In0.8125Al0.1875As/Cd0.9375Mg0.0625S0.875Se0.125 on InP(001) by ML-HSE06 + SOC (remark: this method failed a lab check) -> electron barrier from the first layer into the second 0.0 eV
In0.75Al0.25As0.3125P0.125Sb0.5625/CdSeTe (62.5% Te) grown on CdTe(001) by ML-HSE06 + SOC (remark: this method failed a lab check) -> electron barrier from the first layer into the second 0.2 eV
CdSSe (56.25% Se)/GaAs grown on InP(001) by ML-HSE06 + SOC (remark: this method failed a lab check) -> electron barrier from the first layer into the second 0.2 eV
Al0.8125Ga0.1875P/In0.375Al0.125Ga0.5As on Al0.375Ga0.625P(001) by ML-HSE06 + SOC (remark: this method failed a lab check) -> electron barrier from the first layer into the second 0.1 eV
In0.1875Al0.8125P/CdS0.9375Te0.0625 on Ge(110) by ML-HSE06 + SOC (remark: this method failed a lab check) -> electron barrier from the first layer into the second -0.7 eV
GaSb/GaAsSb (93.75% Sb) grown on InP(001) by ML-HSE06 + SOC (remark: this method failed a lab check) -> electron barrier from the first layer into the second 0.0 eV
Zn0.625Cd0.25Mg0.125S0.125Se0.8125Te0.0625/In0.1875Al0.8125P on GaAs(001) by ML-HSE06 + SOC (remark: this method failed a lab check) -> electron barrier from the first layer into the second 0.1 eV
AlN/InAlN (18.75% In) grown on Al0.5625Ga0.4375N(0001) by ML-HSE06 + SOC (remark: this method failed a lab check) -> electron barrier from the first layer into the second -1.2 eV
ZnTe/Zn0.25Mg0.75Se0.25Te0.75 grown on Cd0.5Mg0.5Te(001) by ML-HSE06 + SOC (remark: this method failed a lab check) -> electron barrier from the first layer into the second 0.1 eV
GaAs0.8125Sb0.1875/In0.625Ga0.375P on GaAs(001) by ML-HSE06 + SOC (remark: this method failed a lab check) -> electron barrier from the first layer into the second 0.0 eV
In0.3125Ga0.6875As0.125Sb0.875/In0.3125Al0.625Ga0.0625Sb grown on AlAs0.25Sb0.75(001) by ML-HSE06 + SOC (remark: this method failed a lab check) -> electron barrier from the first layer into the second 0.5 eV
AlP/In0.125Al0.875As0.3125P0.6875 grown on GaP(001) by ML-HSE06 + SOC (remark: this method failed a lab check) -> electron barrier from the first layer into the second 0.1 eV